Machine-learning estimates for known or invented materials (not calculations).

| Compound | Symmetry | Theory | Result |
|---|---|---|---|
| Cu2GeO5 | P-1 | ML-r2SCAN+SOC | r2SCAN gap with the coupling 0.51 eV |
| Hf3Pd4Sn4 | Immm | ML-r²SCAN | unscreened plasma energy of free electrons 2.36 eV |
| Sn2ZnS3 | Pnma | ML-DD-r2SCANH with spin-orbit coupling | excess of the least direct gap over the band gap by DD-r2SCANH 0.109 eV |
| Ca3Zr12Ti | P4/mmm | ML-r²SCAN | universal anisotropy index 0.53 |
| Cs3CaGeCl7 | Cmcm | ML-r2SCAN+rVV10 | electron mass (along c) 1.71 m_e |
| Mn5Sn | Amm2 | ML-r²SCAN | states at the Fermi level 0.622 per eV per atom |
| I4/mmm In(101)/I4_1/amd Sn(101) stack | - | ML-r2SCAN+rVV10 | contact potential -0.24 eV |
| Pd3K2S2 | R-3m | ML-r²SCAN | reflectance (dip in reflectance) 22.9 % |
| Cs2RbAlCl6 | Fm-3m | ML-r2SCAN+rVV10 | hole density of states mass 12.3 m_e |
| As3Ag3Ga2 | P-62m | ML-r²SCAN | mean sound speed 2.16 km/s |
| Al4Mn4Si7 | I4/mmm | ML-r²SCAN | size of the spin polarisation at Fermi level 0.5 % |
| CaAg2GeSeTe3 | P1 | ML-r2SCAN+rVV10 | mean phonon frequency 111 cm-1 |
| Pnma PdSi(101) on Pm-3m HfIr3(100), fit 3 | - | ML-r2SCAN+rVV10 | contact potential -0.22 eV |
| Mg4Cu12Ge2Ir16Pt19 | Cmcm | ML-r²SCAN | volume 14.2 Å³ per atom |
| Ba4Sc3NiSn2Pd2Se15 | C2/m | ML-r2SCAN+rVV10 | states at Fermi level with spin-orbit coupling 0.193 per eV per atom |
| Na2LiGaP2 | Ibam | ML-HSE | reflectance below the gap 0.195 |